ML estimates for real and hypothetical materials (not first-principles results):

Task: estimate the ML-r²SCAN+rVV10 with HSE06 band edges result for cubic RuAl (100) on an orthorhombic GeSe (100) substrate (remark: this method failed a lab check).
Answer: hole barrier 0.99 eV

Q: What does ML-r²SCAN, against HSE06's band edges give for Fe on Ni's site in Zn2Ni3O8 (C2/m)?
A: The defect's deepest level, from the nearer band edge is 0.87 eV.

Task: estimate the ML-r²SCAN+rVV10 result for NbOI3 (P-421m) (at 300 K).
Answer: lattice thermal conductivity 2.98 W/(m K)

Q: What does ML-r²SCAN give for Ce$_2$Ir$_3$Os (R$\bar{3}$m)?
A: The largest atomic moment is 0.55 μB.